The following values are all machine-learning estimates of the named functional's results, rather than calculations or measurements. Some random noise has been added.

For substitutional tin where Os meets Ge(001) (remark: an idealized interface), ML-estimated r2SCAN gives the dopant segregation energy (positive if the dopant prefers the semiconductor interior to every interface site) as about -0.3 eV.
Applied to an interstitial cobalt atom at an interface site in the Ir2Si/SiGe(001) stack (remark: an idealized interface), ML-estimated r2SCAN gives the segregation energy (dopant energy at the best interface site minus that inside the semiconductor) as about -2.04 eV.
Note that the ML-estimated r2SCAN interfacial segregation energy (energy at the preferred interface site, taking the semiconductor interior as zero) for the Ni_i defect at the Si(001) face beneath a layer of ScGe (remark: an idealized interface) is -1.1 eV.
The ML-estimated r2SCAN functional places the interface segregation energy for Zn (hcp) on Ge(001) with selenium substituting for Ge at the interface (remark: an idealized interface) at -3.1 eV.
Property: segregation energy per dopant atom; system: one sulfur atom in place of a host Si atom at an interface site in the Ir (fcc)/SiGe(110) stack (remark: an idealized interface); ML-estimated r2SCAN value: about -2.19 eV.
[ML-estimated r2SCAN] The interfacial segregation energy (energy at the preferred interface site, taking the semiconductor interior as zero) for the Al_Si substitutional defect at an interface site in the Y0.8Ta0.2O1.7/SiGe3(001) stack (remark: an idealized interface; a learned potential made the glass) is about -0.7 eV.
Turning to an extra titanium atom between lattice sites at the interface that Si(001) forms with NbAl3 (remark: an idealized interface), the ML-estimated r2SCAN bulk-to-interface transfer energy (dopant energy at the best interface site minus that in the semiconductor) amounts to -1.7 eV.
Question: For nitrogen at an interstitial site at the interface between Pt2Ga3 and Si(111) (remark: an idealized interface), what is the segregation energy (negative when the best interface site is more stable than a site inside the semiconductor) in ML-estimated r2SCAN? Answer: -1.4 eV.
Going by ML-estimated r2SCAN, the minimum segregation energy (interface minus semiconductor interior, at the most favourable site) for an interstitial ruthenium atom where ScGe meets Si(110) (remark: an idealized interface) should be -3.7 eV.
The ML-estimated r2SCAN functional places the minimum segregation energy (interface minus semiconductor interior, at the most favourable site) for selenium substituting for Si at the interface of Tm (hcp) on SiGe(110) (remark: an idealized interface) at -3.27 eV.
ML-estimated r2SCAN interfacial dopant segregation energy for the platinum interstitial where Ti2Cu3 (relaxed from COD 1525232) meets Si(001) (remark: an idealized interface): -2.91 eV.
ML-estimated r2SCAN predicts the segregation energy (minimum dopant energy over interface sites minus its energy within the semiconductor) for an extra chlorine atom between lattice sites at the Ge(001) face beneath a layer of Sn (remark: an idealized interface) to be -4.2 eV.
Property: dopant segregation energy (best interface site relative to the semiconductor interior, negative if the interface is preferred); system: phosphorus substituting for Si at the interface between LaSn3 (relaxed from COD 5910073) and Si(110) (remark: an idealized interface); ML-estimated r2SCAN value: -1.39 eV.
ML-estimated r2SCAN predicts the interfacial segregation energy (energy at the preferred interface site, taking the semiconductor interior as zero) for carbon substituting for Ge at the buried interface of Ni3Ge (Cu3Au type)-covered Ge(110) (remark: an idealized interface) to be -0.6 eV.
